# Predictions of a model fitted to DFT for possibly hypothetical materials (not simulated directly)

formula  space group  method  electronic part of the relative permittivity (ε$_{el}$)
hexagonal BeSr$_{2}$Y$_{6}$O$_{12}$  P$\bar{6}$, hexagonal  ML-r2SCAN  3.86